Surrogate-model predictions for real and hypothetical materials (not calculations):

[an ML model of the study of a defect (r2SCAN, against HSE06's band edges)] AcVO4 in P21/c, N on O's site (remark: further charges may be stable): defect's formation energy in mid-gap, under the growth that favours it = 2.3 eV
[ML-r2SCAN+rVV10 with HSE06 band edges] Os(0001)/CaWO4(112): electron barrier = 1.6 eV
[ML-r2SCAN+U] Sc3Mn8Nb7V7O49 in C2/m, No. 12: estimated band gap = 0.5 eV
[ML-r2SCAN+U] Li2SrO2 in Cm, No. 8: hole mass = 2.6 m_e
[an ML model of a dielectric-dependent hybrid + SOC] β-In0.25Ga1.75O3/β-AlGaO3 on β-Al0.75Ga1.25O3(−201) (remark: this method failed a lab check): electron barrier from the first layer into the second = 1.0 eV
[ML-DFT-HSE06] AlSiO2N in Cc, No. 9, (22-1) facet, from the bulk band edges: ionization energy = 8.3 eV
[ML-r2SCAN+rVV10] lithium zinc antimonide in P-6, No. 174: energy of formation = -0.4 eV/atom
[ML-r2SCAN+rVV10] As0.41Se0.32Sb0.27 glass (remark: a learned potential made the glass): density = 5.1 g/cm³
[ML-DFT-r2SCAN] Mg2MoO5 in Cmcm, No. 63: mean electron mass = 2.2 m_e
[ML-DFT-r2SCAN] Mg6GeW in P4/nmm, No. 129, (001) facet: surface energy = 0.7 J/m2
[ML-DFT-r2SCAN] Ruddlesden–Popper SrDy2Al2O7: electronic permittivity = 3.8
[ML-DFT-r2SCAN] AuCu/3C-SiC(110) metal-semiconductor junction: interface energy = 2.1 J/m²
[ML-r2SCAN+rVV10] amorphous La89N11 oxide (remark: a learned potential made the glass): formation energy = -3.5 eV/atom
[ML-DFT-HSE06] Ba3AsP2 in P-62m, No. 189, (11-21) facet, from the bulk band edges: ionization energy = 3.0 eV
[ML-BEEF-vdW, on RPBE's structures] CuBiTe in C2/m, (101) surface: adsorption energy of CH3 by BEEF-vdW = 1.1 eV
[ML-r2SCAN+rVV10] Al(111)/Mo2C(101) (remark: this method failed a lab check): work of separation = 3.4 J/m²
[ML-RPBE] SmLuO3 in Pnma, No. 62, (100) facet: adsorption energy of H by RPBE = 0.5 eV
[ML-DFT-r2SCAN] KBa3TaO6 in R-3c: mean lattice thermal conductivity with one isotope of each element at 300 K by the Boltzmann equation in r2SCAN = 3.0 W/(m K)
[ML-DFT-r2SCAN] Sc2Zn3O7 in P-1, (010) surface: ionization energy = 5.6 eV
[ML-r2SCAN+rVV10] PoSeF in P-1, No. 2 (remark: without LO-TO splitting): top optical phonon = 307 cm-1
[ML-r2SCAN+rVV10 with HSE06 band edges] hexagonal BeO(10-10) on a trigonal CaMg2Bi2(01-11) substrate, coincidence cell 3: valence offset (film less substrate) = -5.7 eV
[ML-HSEsol] Cd2ZnGaSi2As5Se in P1 (remark: without LO-TO splitting): top optical phonon = 410 cm-1
[ML-r2SCAN+rVV10 with HSE06 band edges] tetragonal MoO2(001) deposited on tetragonal InGaSb2(001) [zincblende (100)] (remark: this method failed a lab check): electron barrier = 0.2 eV
[ML-DFT-PBEsol] HfNi2Ti in P4/mmm, neutral Hf vacancy, Hf-rich: defect formation energy = 2.1 eV
[ML-r2SCAN+rVV10] aluminum silicon oxynitride glass (Si/(Al+Si) = 0.1, N/(N+O) = 0.6) (remark: a learned potential made the glass): Young's modulus = 210 GPa
[ML-DFT-r2SCAN] Co0.9Fe0.07B0.03 glass (remark: a learned potential made the glass): formation energy = 0.1 eV/atom
[ML-DFT-HSE06] Sc2NbVO8 in Pban: energy of formation = -3.1 eV/atom
[ML-HSE06 + SOC] InxGa1−xP (x = 0.625)/Si1−xGex (x = 0.9375) heterostructure, (001) orientation, at the in-plane lattice constant of ZnSe (remark: this method failed a lab check): hole barrier from the first layer into the second = -0.9 eV
[an ML model of a learned potential] germanium tantalum oxynitride glass (Ta/(Ge+Ta) = 0.13, N/(N+O) = 0.14): density = 4.1 g/cm³
[ML-DFT-r2SCAN] Hf12PbGe5C6 in P-62m, No. 189: shear modulus = 100 GPa
[ML-DFT-r2SCAN] Se0.58S0.33As0.09 glass (remark: a learned potential made the glass): static dielectric constant = 7.1
[ML-DFT-HSE06] Zr4Fe3Co3Ge2 in I4/mmm: estimated band gap = 0.0 eV